Machine-learning estimates, not calculations

surrogate r2SCAN+rVV10 predicts that ZrTe (10-10) covered by Au (111) has a work of separation of 0.9 J/m².